Machine-learning estimates, not calculations

Formula & Case & Theory & Binding energy for (Cd_Hf–N_O)[2+] formed from Cd_Hf[-] + N_O[3+] (positive = bound) [eV] \\
\hline
ferroelectric orthorhombic hafnium(IV) oxide & Cd on the Hf site complexed with N on the O site & ML-estimated HSE06 & 2.64 \\